Neural-network predictions for possibly hypothetical materials (not simulated directly).

When ScSe2As (Cmcm) is calculated with ML-r²SCAN+rVV10, the negative ratio of transverse to axial strain is 0.282.
When W2V4Nb3 (P-3m1) is calculated with ML-DFT-r2SCAN, the negative ratio of transverse to axial strain is 0.405.
We ran ML-r²SCAN+U on PuSr2O4 (Pbam) and found that its negative ratio of transverse to axial strain is 0.294.
We ran ML-DFT-r2SCAN on ZnPd2Co (P6_3/mmc) and found that its negative ratio of transverse to axial strain is 0.357.
We ran ML-DFT-r2SCAN on Zr2Mn2Cu3PRu2S4 (Amm2) and found that its negative ratio of transverse to axial strain is 0.306.
When UBa3Cs2Se6 (Fmmm) is calculated with ML-r²SCAN+rVV10, the negative ratio of transverse to axial strain is 0.272.
When Sr29La2O32 (I4/mmm) is calculated with ML-DFT-r2SCAN, the negative ratio of transverse to axial strain is 0.241.
When Lu8MgGe8Pd7 (P-62m) is calculated with ML-DFT-r2SCAN, the negative ratio of transverse to axial strain is 0.284.
When Au2PbLa2Sr2O9 (P2_1/m) is calculated with ML-DFT-r2SCAN, the negative ratio of transverse to axial strain is 0.346.
When Ta2Au (Fmmm) is calculated with ML-DFT-r2SCAN, the negative ratio of transverse to axial strain is 0.366.
We ran ML-DFT-r2SCAN on VSc23Y6 (Fm-3m) and found that its negative ratio of transverse to axial strain is 0.280.
When Ga8Al3Pt3 (Immm) is calculated with ML-DFT-r2SCAN, the negative ratio of transverse to axial strain is 0.335.
When SnLa2BaN (P4/mmm) is calculated with ML-r²SCAN+rVV10, the negative ratio of transverse to axial strain is 0.237.
When GdNi4B (P6/mmm) is calculated with ML-DFT-r2SCAN, the negative ratio of transverse to axial strain is 0.294.
We ran ML-DFT-r2SCAN on Ir2Ag3Ga3MnSc (Cmmm) and found that its negative ratio of transverse to axial strain is 0.328.
When La3ZnZrSe7 (P63) is calculated with ML-r²SCAN+rVV10, the negative ratio of transverse to axial strain is 0.301.